Task: estimate the ML-r2SCAN result for a trigonal Ni2Ba4O9(0001) slab (P-3c1).
Answer: ionisation energy 2.90 eV

Q: What does ML-r2SCAN+rVV10 give for the (100) surface of Sr2CdSb2 (Pnma)?
A: The ionisation energy is 3.22 eV.

Task: estimate the ML-r2SCAN+D4 result for a tetragonal bismuth oxybromide(100) slab (P4/nmm).
Answer: ionisation energy 6.49 eV

Task: estimate the ML-r2SCAN result for a triclinic YTb2B3O9(-111) slab (P-1) (remark: 4f levels left out).
Answer: ionisation energy 6.47 eV

Q: What does ML-r2SCAN+rVV10 give for a triclinic Mg3Y6O2N2S6F2(112) slab (P-1)?
A: The ionisation energy is 5.18 eV.

Q: What does ML-r2SCAN give for a trigonal TaTiCrO6(2-1-12) slab (P312)?
A: The ionisation energy is 6.33 eV.

Q: What does ML-r2SCAN give for an orthorhombic TlCsSiS3(010) slab (P212121)?
A: The ionisation energy is 4.97 eV.

Task: estimate the ML-r2SCAN result for a trigonal Zn2CaN2(10-11) slab (P-3m1).
Answer: ionisation energy 3.32 eV

Task: estimate the ML-r2SCAN+U result for a monoclinic FeMn2LiO6(311) slab (C2/m).
Answer: ionisation energy 6.47 eV

Q: What does ML-r2SCAN give for a tetragonal Zn2BeP2(101) slab (I-42d)?
A: The ionisation energy is 4.82 eV.

Task: estimate the ML-r2SCAN result for a monoclinic ZrAg2TeS6(110) slab (P21/c).
Answer: ionisation energy 5.64 eV

Q: What does ML-r2SCAN give for a monoclinic In2SeS2(13-3) slab (Cc)?
A: The ionisation energy is 6.18 eV.